- LaAl0.75Sc0.25O3/BaZr0.75Ti0.25O3 heterostructure, pseudomorphic on Ba0.5Ca0.5HfO3(001): an ML model of a dielectric-dependent hybrid+SOC (remark: this method failed a lab check) valence band offset (first layer relative to the second layer) 0.2 eV
- Pt3Sn(111) deposited on V-terminated VB2(0001): ML-r²SCAN+rVV10 (remark: this method failed a lab check) work of separation (WoS) 4.9 J/m2
- Ca6Si2Bi (I-4): ML-r2SCAN predicted E_gap 0.0 eV
- Ga2 Ge1 Se4 (Cccm): ML-LDA shear modulus G 27 GPa
- ordered ZnSe0.8S0.2 (R3m): ML-r2SCAN predicted E_gap 1.9 eV
- Ca2 Si1 Zn1 (Amm2): ML-r2SCAN plasma energy 2.4 eV
- LiCa2Mg2PtB12 (Pmc21), (101) surface: ML-r2SCAN surface formation energy 1.7 J/m2
- Co1 Ge1 Ni1 Rh1 (I-4m2): ML-r2SCAN incompressibility 211 GPa
- Sr3SiO5(101)/SnO2(100) interface: ML-r²SCAN+rVV10 with HSE06 band edges valence band offset (film relative to the substrate) 1.2 eV
- amorphous Ge14In13S73: ML-r2SCAN (remark: a learned potential made the glass) static dielectric constant ε_0 9
- amorphous Tb56Ba44 oxide: ML-r²SCAN+rVV10 (remark: a learned potential made the glass) mass density (ρ) 6.5 g/cm³
- B3 K1 O6 Sr1 (C2221): ML-HSE06 ΔE_f -2.6 eV per atom